- copper cadmium oxide (CuCdO2) [I41/amd]: ML-r2SCAN estimated bandgap energy 0.5 eV
- Rb3Sb3O8 [P-3m1]: ML-r2SCAN+U m_h* 1.5 m0
- Ca5MgGa6 intermetallic [Immm]: ML-r2SCAN ΔH_f -0.4 eV atom⁻¹
- strontium magnesium bismuth fluoride (SrMgBiF) [P4/nmm], S substitutional on F: ML-HSE06 (remark: further charges may be stable) acceptor ionization energy (0/−) 0.2 eV